# Estimates from a network trained on simulations for real and hypothetical materials (not simulated directly)

At the ML-r²SCAN level, amorphous Cu-Sn-B (15 at.% Sn and 12 at.% B, balance Cu) (remark: a learned potential made the glass) shows a density (d) of 8.20 g/cm3.

At the ML-r2SCAN+rVV10 level, Mo2I2O11 in P21/c shows a predicted band gap of 2.77 eV.

According to ML-r2SCAN+rVV10, amorphous Se-As-In (20 at.% As and 5 at.% In, balance Se) (remark: a learned potential made the glass) has an E of 15.0 GPa.

At the ML-r2SCAN with HSE06 band edges level, phosphorus on the silicon site (PSi) in tetragonal Na5Pr4Si4O16F in No. 82 (in the growth regime where the defect forms most readily) (remark: further charges may be stable) shows a formation energy with the Fermi level at midgap of -0.59 eV.

At the ML-HSE06 with spin–orbit coupling level, the In0.9375Ga0.0625As/In0.5625Al0.4375As0.875Sb0.125 heterojunction grown on InP(001) (remark: this method failed a lab check) shows a valence-band edge of the first layer above that of the second layer of 0.14 eV.

At the ML-r²SCAN level, amorphous Sb-S-Te (38 at.% S and 19 at.% Te, balance Sb) (remark: a learned potential made the glass) shows a static k value of 32.5.

At the ML-PBEsol level, a (310)-oriented cubic V3Ir surface in No. 223 shows an electron work function of 4.40 eV.

According to ML-r²SCAN, a (010)-oriented orthorhombic YIn3 surface in No. 63 has an electron work function of 3.94 eV.

According to an ML model of a dielectric-dependent hybrid with spin–orbit coupling, β-Al1.25Ga0.75O3/β-Al0.75Ga1.25O3 on β-Al1.5In0.5O3(001) (remark: this method failed a lab check) has a valence-band edge of the first layer above that of the second layer of -0.15 eV.

According to ML-HSE06 with spin–orbit coupling, the Si0.5Ge0.5/Si0.9375Sn0.0625 heterojunction grown on Ge(110) (remark: this method failed a lab check) has a valence-band edge of the first layer above that of the second layer of 0.17 eV.

According to ML-PBEsol, rhombohedral NbMo2C2 in No. 166 has an electrical resistivity at 300 K of 22.7 μΩ cm.

At the ML-r2SCAN+rVV10 with HSE06 band edges level, In(101) on MgF2(101) (rutile structure) shows an electron injection barrier of 2.68 eV.